Compound, Symmetry, Functional, Shear modulus [GPa]
orthorhombic LiAu₅Cu₂, "Pbam, #55", ML-r2SCAN, 29.5
Zr2N2S, P63/mmc, ML-LDA, 84
W2ReN3, P4/mmm, ML-r2SCAN, 243
monoclinic C₆H₁₂ClNO₃, "P2₁, #4", ML-r²SCAN+rVV10, 7.1
tetragonal ScTi₅Co₄, "P4/m, #83", ML-r2SCAN, 63
orthorhombic ScFeCuZn, "Pmmm, #47", ML-r2SCAN, 45.6
orthorhombic RbP₃O₉, "C222₁, #20", ML-r2SCAN, 14.1
monoclinic Ca₆InZn₂, "C2/m, #12", ML-r2SCAN, 14.8
RbCuCdI4, I222, ML-r2SCAN, 4.75
tetragonal Ge₂SiS₆, "I4̄2d, #122", ML-r²SCAN+rVV10, 19.6
cubic GaCr₂Se₄, "Fd3̄m, #227", ML-r2SCAN, 28.6
orthorhombic Dy₃Au₂Bi₃, "Cmcm, #63", ML-r2SCAN, 29.7
NaCr2Fe9O18, P4332, ML-r²SCAN+rVV10, 80
cubic Ag₅Sn₃Pd₅Pt₂, "F4̄3m, #216", ML-r2SCAN, 27.2
triclinic KBa₃MnBiF₁₃, "P1̄, #2", ML-r²SCAN+U, 21.0
cubic Ni₂Pd₂₁P₆, "Fm3̄m, #225", ML-r2SCAN, 39.5
rhombohedral AlSiF₆, "R3̄, #148", ML-r²SCAN+rVV10, 45.8
orthorhombic YTi₂O₅, "Cmc2₁, #36", ML-r²SCAN+U, 60
Na6WPtAs4, I222, ML-r²SCAN+rVV10, 18.5
Zr2TiCo3, Imma, ML-r²SCAN+rVV10, 73
triclinic SbTeAsRhSe₄, "P1, #1", ML-r²SCAN+rVV10, 16.7
rhombohedral NiTa₈C₄S₈, "R3̄m, #166", ML-r2SCAN, 67
BaLa8Ir5, C2/m, ML-r2SCAN, 13.9
triclinic C₁₄H₈Cd₃N₁₀S₆, "P1̄, #2", ML-r²SCAN+rVV10, 6.5